Estimates, from a fitted model

For each compound: ML-estimated room-temperature thermal conductivity [W m⁻¹ K⁻¹]; ML-estimated bulk modulus [gigapascals]; ML-estimated ΔH_f [eV/atom]
Br3 La3 Sn1 = 3.34 38 -1.7
ordered Si0.25Sn0.75S2 = 1.93 23 -0.57
Ge6 La3 N11 = 6.9 140 -0.71
Cs1 K5 Te3 = 1.29 14 -1.2
Cd2 Si1 = 7.4 63 0.02
Cu1 O5 Ti2 (Cmcm, #63) = 3.57 140 -2.7
Ba3 Bi2 O11 Zn5 = 1.33 80 -2.0
Yb0.94Gd0.06Pt4As2 = 6.9 160 -0.74
Pt0.388Fe0.582S2 = 11.8 90 -0.49
O7 Sm2 Te2 = 1.63 90 -2.5
Pr3 Sb5 Te1 = 7.6 62 -1.1
Be1 Ce1 Pd1 = 10.5 79 -0.56
Nd2Ge2O7 (neodymium pyrogermanate) = 2.21 130 -2.9
Br5 K1 Pb2 = 0.394 16 -1.2
Ga0.9866Ta0.2934Nb0.7Cr0.02S3.6Se0.4 = 1.59 33 -1.0
Cu0.75Ag0.2InTe0.7S1.3 = 1.37 55 -0.48